These calculated values have been blurred a little, so none is exact

* 4H-SiC, nearest-neighbour configuration of the S_C substitutional defect and a single C interstitial: approximate HSE06 (remark: S_C–C_i(+3) is lower with its parts further apart; the host may rearrange around S_C–C_i(+3)) binding energy with the Fermi level at the valence band's top -3.19 eV
* monoclinic HfO2, complex of S replacing an O atom and a W atom occupying a Hf site: approximate HSE06 (remark: some electrons of S_O–W_Hf(-4) may be the host's own; some electrons of W_Hf(-3) may be the host's own; a level of S_O–W_Hf may be missing) binding energy for S_O(-1) + W_Hf(-3) → S_O–W_Hf(-4) 1.73 eV
* θ-Al2O3, nearest-neighbor pair of an Al vacancy and substitutional Hf on the Al sublattice: approximate HSE06 (remark: v_Al(-3) may not be converged) binding energy (positive if they attract) (Hf_Al(+1) + v_Al(-3) → Hf_Al–v_Al(-2)) 1.72 eV
* wurtzite GaN (P63mc), S on N's site next to Sc on Ga's site: approximate HSE06 binding energy with pair and constituents neutral 0.38 eV